Estimated by a model fitted to DFT

γ′-Cu₃Al(100)/CrB-type TaB(001) junction; ML-estimated r2SCAN+rVV10; ideal work of separation: 3.79 J/m2
tetragonal YSi₂(001)/orthorhombic Ir₂Si(001) junction; ML-estimated r2SCAN+rVV10; ideal work of separation: 4.12 J/m2
P63/mcm Hf5Ge3(10-10) on Pm-3m ZrRu(110); ML-estimated r2SCAN+rVV10; ideal work of separation: 4.27 J/m2
orthorhombic SrSn(111)/tetragonal WSi₂(101) junction; ML-estimated r2SCAN+rVV10; ideal work of separation: 1.53 J/m2
tetragonal TiH₂(112)/tetragonal MgF₂(100) junction; ML-estimated r2SCAN+rVV10 (remark: this method failed a lab check: work of separation); ideal work of separation: 0.99 J/m2
hexagonal AlB₂(0001)/trigonal AgScSe₂(0001) junction; ML-estimated r2SCAN+rVV10 (remark: this method failed a lab check: work of separation); ideal work of separation: 1.36 J/m2
hexagonal Pt₂B(0001)/hexagonal AlN(10-10) junction; ML-estimated r2SCAN+rVV10 (remark: this method failed a lab check: work of separation); ideal work of separation: 2.61 J/m2
Fm-3m Rb2O(111) on F-43m CdS(110); ML-estimated r2SCAN+rVV10; ideal work of separation: 0.38 J/m2
orthorhombic BaPbO₃(121)/cubic ZrO₂(110) junction; ML-estimated r2SCAN+rVV10; ideal work of separation: 2 J/m2
Pbcn W2C(111) on P6/mmm ThIr5(11-21); ML-estimated r2SCAN+rVV10; ideal work of separation: 4.9 J/m2
CoAl(110)/NaTaO₃(001) stack; ML-estimated r2SCAN+rVV10 (remark: this method failed a lab check: a work of adhesion's change between two substrates); ideal work of separation: 1.03 J/m2
V(110) on KBr(110) (rock salt structure); ML-estimated r2SCAN+rVV10 (remark: this method failed a lab check: a work of adhesion's change between two substrates); ideal work of separation: 0.56 J/m2
B2 TiRe(100)/hexagonal Pd₂Ge(10-10) junction; ML-estimated r2SCAN+rVV10; ideal work of separation: 4.2 J/m2
TiSi₂(021) (Cmcm)/marcasite-type NiSb₂(010) junction; ML-estimated r2SCAN+rVV10; ideal work of separation: 1.57 J/m2
tetragonal CoGa₃(111)/hexagonal CdSe(0001)A junction; ML-estimated r2SCAN+rVV10 (remark: this method failed a lab check: work of separation); ideal work of separation: 1.25 J/m2
Pa-3 PdSb2(110) on Pm-3m TbHg(110); ML-estimated r2SCAN+rVV10; ideal work of separation: 2.3 J/m2
Fm-3m TbTe(100) on Cmcm ScGe2(010); ML-estimated r2SCAN+rVV10; ideal work of separation: 1.32 J/m2
cubic BaNbO₃(100)/pyrite-type RuSe₂(100) junction; ML-estimated r2SCAN+rVV10 (remark: this method failed a lab check: work of separation); ideal work of separation: 1.63 J/m2
cubic ZrIr₃(111)/tetragonal TiAl(001) junction; ML-estimated r2SCAN+rVV10; ideal work of separation: 5.48 J/m2
tetragonal PdSe(100)/rhombohedral NaYS₂(0001) junction; ML-estimated r2SCAN+rVV10; ideal work of separation: 0.48 J/m2
Pbcn Mo2C(111) on Fdd2 Ag2O3(010); ML-estimated r2SCAN+rVV10 (remark: this method failed a lab check: work of separation); ideal work of separation: 6.91 J/m2
hexagonal Tc(10-11)/orthorhombic PbBr₂(001) junction; ML-estimated r2SCAN+rVV10 (remark: this method failed a lab check: work of separation); ideal work of separation: 1.07 J/m2
Y(0001)/TiN(110) stack; ML-estimated r2SCAN+rVV10 (remark: this method has passed no lab check, and failed one on pairs that react); ideal work of separation: 3.68 J/m2
orthorhombic Rh₂S₃(001)/cubic Rb₂O(110) junction; ML-estimated r2SCAN+rVV10; ideal work of separation: 1.39 J/m2
cubic LuPd(111)/tetragonal Ba₂SnO₄(001) junction; ML-estimated r2SCAN+rVV10 (remark: this method failed a lab check: work of separation); ideal work of separation: 1.64 J/m2
cubic V₃Sb(111)/hexagonal WSe₂(0001) junction; ML-estimated r2SCAN+rVV10 (remark: this method failed a lab check: work of separation); ideal work of separation: 1.17 J/m2
C40 NbGe₂(10-10)/cubic MgAu(100) junction; ML-estimated r2SCAN+rVV10; ideal work of separation: 2.16 J/m2
orthorhombic BaPd(010)/tetragonal NbP(101) junction; ML-estimated r2SCAN+rVV10; ideal work of separation: 1.95 J/m2
pyrochlore Lu₂Sn₂O₇(110)/orthorhombic antiperovskite Sr₃SiO(100) junction; ML-estimated r2SCAN+rVV10; ideal work of separation: 1.8 J/m2
hexagonal Co(0001)/fcc Ac(111) junction; ML-estimated r2SCAN+rVV10; ideal work of separation: 2.99 J/m2
P63/mmc PdTe(10-10) on P-4m2 AlGaAs2(100) [zincblende (110)]; ML-estimated r2SCAN+rVV10 (remark: this method failed a lab check: work of separation); ideal work of separation: 1.03 J/m2
α-W(111)/tetragonal Si₃Ge(110) [diamond structure (100)] junction; ML-estimated r2SCAN+rVV10 (remark: this method failed a lab check: work of separation); ideal work of separation: 4.3 J/m2